# ML estimates for known or invented materials (not simulated directly)

TlCl(110) deposited on MgB7(011) was studied in ML-r2SCAN+rVV10 with HSE06 band edges, where its valence offset (film less substrate) equals -1.23 eV.